Formula & Space group & Case & Theory & Remark & Result \\
\hline
BaCa₈Zn₁₄Ga₂₄ intermetallic & P6/mmm & - & ML-DFT (r2SCAN) & - & ωp,min 3.08 eV \\
CaMg3Ga2 & C2/m & - & ML-DFT (r2SCAN) & - & density of states at the Fermi level with spin-orbit coupling 0.351 per eV per atom \\
Sc₃RhZn₂ intermetallic & R3̄m & - & ML-DFT (r2SCAN) & - & imaginary dielectric function ε2 (interband only) at 5 eV 9.2 \\
Ba₃P₂ (barium phosphide) & Ia3̄ & P vacancy & ML-hybrid DFT (HSE06) & further charges may be stable & donor ionization energy (+/0) 0.03 eV \\